All values below are estimates from a machine-learned model of what the named method would give, not calculations or measurements. Some random noise has been added.

For reference, the ML-predicted r2SCAN dopant segregation energy (best interface site relative to the semiconductor interior, negative if the interface is preferred) for As at a site normally held by Si where Sr5Ge3 meets Si(110) (remark: an idealized interface) is -1.9 eV.
Turning to the vanadium interstitial and an empty O lattice site side by side in SnO2 (remark: all defects neutral), the ML-predicted HSE06 pairwise binding energy amounts to 1.5 eV.
The ML-predicted r2SCAN functional places the segregation energy (minimum dopant energy over interface sites minus its energy within the semiconductor) for Bi on a host lattice site in the interfacial region of ZrSi2/SiGe(001) (remark: an idealized interface) at about -1.1 eV.
As for the Fe(110)/monoclinic tungsten trioxide-type WO3(001) boundary decorated with 9.2e14 atoms/cm² of B (remark: this method failed a lab check: a work of adhesion's change between two substrates), the work of adhesion (energy per area to part the interface into relaxed surfaces, leaving the impurity where the energy is lower) with ML-predicted r2SCAN+rVV10 comes out at about 1.2 J/m2.
The value we adopt for the ML-predicted HSE06 defect binding energy (pair and separate parts all uncharged, positive means bound) of an extra Cr atom between lattice sites and a single Mo interstitial in adjacent positions in the bulk 2H-MoS2 lattice is 1.36 eV.
Result for Pt(001) on α-cristobalite-type SiO2(101) with N impurities at 1.2e15 cm⁻² trapped beneath the film (remark: not checked against measurements), ML-predicted r2SCAN level, work of separation: 0.2 J/m2.
For the defect-pair binding energy of the Zn interstitial next to one Al atom in an interstitial position in Ge (remark: all defects neutral), ML-predicted HSE06 yields 1.1 eV.
Using ML-predicted HSE06, we find that the pairing energy (isolated neutral defects minus neutral pair, positive if bound) for the first-neighbour pair formed by a single Hf interstitial and C at a site normally held by Si in silicon is 0.4 eV.
Within ML-predicted r2SCAN, the best-site segregation energy for Se substituting for Ge at the interface of Ge(111) with an overlayer of PtGa2 (remark: an idealized interface) comes to -2.2 eV.
Note on the 1NN complex of N at a site normally held by Te with a single Pd interstitial in ZnTe (F-43m): binding energy (drop in energy from two distant neutral defects to one neutral pair) with ML-predicted HSE06 is 1.9 eV.
System: an extra O atom between lattice sites trapped by the dopant-decorated vacancy Bi2V in germanium; functional: ML-predicted HSE06; incremental binding energy (separate cluster and interstitial minus the combined complex, all neutral): 1.8 eV.
The ML-predicted r2SCAN+rVV10 result for the relaxed separation energy per unit area of AgMg(110) deposited over Si at a coverage of 0.58 ML on IrO2(100) (rutile structure) (remark: this method has passed no lab check, and failed one on pairs that react) is about 2.12 J/m².
The segregation energy per atom (most stable interface position minus a position inside the semiconductor) that ML-predicted r2SCAN assigns to an extra O atom between lattice sites at the In/Si(110) interface (remark: an idealized interface) is about -0.3 eV.
ML-predicted HSE06 defect-pair binding energy (all species neutral, positive for attraction) for the 1NN complex of the F interstitial with an extra Ti atom between lattice sites in Ge: 1.9 eV.
Applied to an extra Na atom between lattice sites placed at the Pd-on-Si(111) interface (remark: an idealized interface), ML-predicted r2SCAN gives the interface segregation energy (referenced to the dopant inside the semiconductor, negative if the best interface site attracts it) as -1.5 eV.
ML-predicted r2SCAN+rVV10 | Ru(0001) deposited over 6.9 atoms of S per square nanometre on β-YF3-type YF3(001) (remark: this method failed a lab check: a work of adhesion's change between two substrates) | separation energy per unit area (after relaxation, impurity kept on the side that minimizes the energy) | 0.6 J/m²
